Approximate values from a learned model for materials that may not exist.

Task: estimate the ML-r²SCAN+rVV10 result for FeSe₂ (2L) (remark: this method failed a lab check).
Answer: work of separation 0.422 J/m²

Task: estimate the ML-r²SCAN+rVV10 result for Nb₂PtS₆ (2L) (remark: this method failed a lab check).
Answer: work of separation 0.352 J/m²

Q: What does ML-r²SCAN+rVV10 give for bilayer MnTa2F12 (remark: this method failed a lab check)?
A: The work of separation is 0.298 J/m².

Q: What does ML-r²SCAN+rVV10 give for bilayer InS (remark: this method failed a lab check)?
A: The work of separation is 0.244 J/m².